Machine-learning estimates, not calculations

With surrogate r²SCAN, we obtain for carbon-vacancy-assisted migration of carbon-site silver in carbon [Fd3̄m, #227] (diamond-cubic, doubly positive) a migration barrier of 8.52 eV.
Calculations on arsenic interstitial migration in STO [I4/mcm, #140] (tetragonal, triply positive) with surrogate r²SCAN yield a migration barrier of 1.07 eV.
With ML-r²SCAN, we obtain for germanium interstitial migration in boron arsenide [F4̄3m, #216] (zinc-blende, net charge 0) a migration barrier of 1.39 eV.
With estimated HSE, we obtain for nitrogen interstitial migration in silicon carbide [P6₃mc, #186] (4H, doubly negative) a migration barrier of 2.26 eV.